Machine-learning estimates, not calculations

At the ML-r2SCAN+rVV10 level, F4̄3m AlP (111)A on top of P3̄m1 ThCu₂P₂ (0001) shows an interface separation energy of 1.37 J/m². According to ML-r2SCAN+rVV10, Fddd SrN₆ (011) on top of R3̄m B₆P (101̄1) has an interface separation energy of 1.56 J/m². According to ML-r2SCAN+rVV10, Im3̄m K (110) on top of I4/mcm Zr₂Ni (110) has an interface separation energy of 0.92 J/m². At the ML-r2SCAN+rVV10 level, the Ta-terminated tungsten carbide-type TaN (101̄1)–La (111) interface (remark: this method has passed no lab check, and failed one on pairs that react) shows a work of interfacial separation per unit area of 2.95 J/m². According to ML-r2SCAN+rVV10, Fm3̄m PrH₂ (111) on top of P4/mcc NbTe₄ (100) has an interface separation energy of 1.25 J/m². According to ML-r2SCAN+rVV10, Pm-3m CuAu3(110) on P63/mmc Pm(0001) has an interface separation energy of 3.29 J/m². According to ML-r2SCAN+rVV10, Pm3̄m YMg (100) on top of I4₁/amd YSi₂ (001) has an interface separation energy of 2.8 J/m². According to ML-r2SCAN+rVV10, Fm3̄m Pd (100) on top of R3̄m Bi₂Te₂S (0001) (remark: this method failed a lab check: work of separation) has an interface separation energy of 1.5 J/m². According to ML-r2SCAN+rVV10, P21/m ZrSe3(001) on P42/mnm MgF2(110) has an interface separation energy of 0.22 J/m². At the ML-r2SCAN+rVV10 level, the N-terminated tungsten carbide-type TaN (101̄2)–Pd (001) interface (remark: this method has passed no lab check, and failed one on pairs that react) shows a work of interfacial separation per unit area of 2.45 J/m². According to ML-r2SCAN+rVV10, P4₂/mnm RuO₂ (100) on top of P3̄m1 Ag₂F (011̄1) has an interface separation energy of 1.33 J/m². According to ML-r2SCAN+rVV10, Fm3̄m TiC (100) on top of Fd3̄m La₂Sn₂O₇ (100) (remark: this method failed a lab check: work of separation) has an interface separation energy of 0.84 J/m².